Estimates, from a fitted model

ML-estimated fundamental band gap [eV]
SiAgSbTe4 = 0.81
K2Mo0.9Rh0.1O4 = 2.71
In4TeZnP4O3 = 1.24
Gd2SiCl2 = 0.34
NbRb3Se4 = 2.55
Fe1.84In0.16O3 = 2.17
tetragonal CdAlBrO2 (I4/mmm, No. 139) = 3.90
Na4MgGe2Se5.85S0.15 = 2.55
YbNb0.8Sb0.2O4 = 4.48
NaYGeS4 = 3.08
Ga2Sn0.15Si0.85PbSe6 = 2.08
MoSe1.81Te0.19 = 1.43
Sr2CaSO6 = 5.55
K0.61Na0.39Br = 6.91
Li3Ce0.99La0.01Sb2 = 0.70
Er3EuGa3Se10 = 1.88